Please note that all values here are machine-learned estimates of the indicated method's results, not actual calculations or measurements. Some random noise has been added.

Turning to a single palladium adatom directly beside one fluorine atom adsorbed on the sheet in WSe2 monolayer, the surrogate HSE06 binding energy (drop in energy from two distant neutral defects to one neutral pair) amounts to 2.6 eV.
Here the binding energy Eb for neutral pair from neutral constituents (positive means attraction) for a pair made of an oxygen interstitial and a chromium interstitial (O_i–Cr_i) in InGaZnO4 (IGZO) (P2/m, monoclinic, alloy with ordered site occupancy) is given by surrogate HSE06 as about 4.25 eV.
Based on surrogate HSE06, the E_bind (energy cost of separating the pair) for neutral pair from neutral constituents for a pair made of a ruthenium-for-germanium substitution and a silver interstitial (Ru_Ge–Ag_i) in rutile GeO2 is estimated at about 3.4 eV.
Surrogate HSE06 predicts the binding energy (positive if they attract) (between neutral defects) for La on Mg's site next to N on O's site in MgO (Fm-3m) to be 4.96 eV.
For H on Se's site next to Mg on W's site in 2H-WSe2 (P63/mmc), the pairing energy for neutral pair from neutral constituents (energy released on pairing) expected from surrogate HSE06 is 1.1 eV.
The surrogate HSE06 number for the binding energy for neutral defects (positive = bound) of Ca on Al's site next to Mg on Al's site in α-Al2O3 (R-3c) is 0.2 eV.
Within the surrogate HSE06 approximation, the binding energy (positive if they attract) (between neutral defects) for a Si-for-O substitution next to a Te-for-O substitution (Si_O–Te_O) in ferroelectric orthorhombic hafnium oxide takes the value 0.2 eV.
Within surrogate HSE06, the binding energy (neutral defects, positive means attraction) for a vacancy of O next to Bi on Ti's site in rutile TiO2 (P42/mnm) comes to 1.8 eV.
The surrogate HSE06 Eb (neutral defects, isolated defects minus complex) for the P–Ta complex (P_Al–Ta_Al) in Al1 As1 is 1.21 eV.
Evaluating the pair binding energy (neutral pair from neutral constituents, energy released on pairing) for an Au–Sb defect pair (Au_i–Sb_N) in gallium mononitride with surrogate HSE06 gives about 0.5 eV.
With surrogate HSE06, the pairing energy (> 0 is attractive) for neutral defects for the Cr-Sc pair (Crᵢ–Sc_Cd) in zinc-blende CdTe (F4̄3m) is 0.83 eV.
According to surrogate HSE06, the binding energy (positive if they attract) (between neutral defects) for Ag on Ce's site next to interstitial Ru in ceria (CeO2) (Fm-3m) equals 4.1 eV.
For a system consisting of the Ta_i-Al_i associate in 3C-carborundum (F-43m), the surrogate HSE06 E_bind (neutral pair from neutral constituents, positive if bound) is about 1.6 eV.
